| Compound | Space group | System | Method | Remark | (+1/0) level relative to the valence band maximum [eV] |
|---|---|---|---|---|---|
| CdS | F-43m | interstitial H | ML-HSE06 | further charges may be stable | 2.07 |